Properties predicted by machine learning (not first-principles results):

Compound	Symmetry	Functional	Predicted band gap [eV]
LiCoMg2	Fm-3m	ML-DFT-HSE06	0.00